Surrogate-model predictions

According to ML-predicted r2SCAN+rVV10, the tetragonal InGaP₂(112) [zincblende (110)]/monoclinic Cu₂GeSe₃(010) interface has a work of separation of 1.5 J/m².

At the ML-predicted r2SCAN+rVV10 level, Fm-3m DyH2(111) on P63/mcm Ti5Si3(0001) shows a work of separation of 2.2 J/m².

According to ML-predicted r2SCAN+rVV10, Pnma Fe3C(010) on R-3m PtCoO2(0001) has a work of separation of 6.2 J/m².

According to ML-predicted r2SCAN+rVV10, the AlB2-type YSi₂(101̄0)/hexagonal YB₂(101̄0) interface has a work of separation of 3.4 J/m².